Surrogate-model predictions

compound; space group; case; functional; result
beta-Si3N4; P63/m; P on N's site next to Te on N's site; surrogate HSE06; complex binding energy for Fermi level in the middle of the gap (positive if bound) 0.19 eV
β-Ga2O3; C2/m; Hf on Ga's site next to interstitial Fe; ML-predicted HSE06; complex binding energy for neutral defects (positive if bound) 0.1 eV
3C-SiC; -; Mg_Si-Sn_Si complex; ML-estimated HSE06; complex binding energy for neutral defects (positive if bound) 0 eV
wurtzite GaN; -; As_N-Nb_Ga complex; surrogate HSE06; complex binding energy for neutral defects (positive if bound) 0.45 eV
monoclinic HfO2; -; N_O-Re_Hf complex; surrogate HSE06; complex binding energy for neutral defects (positive if bound) 2.88 eV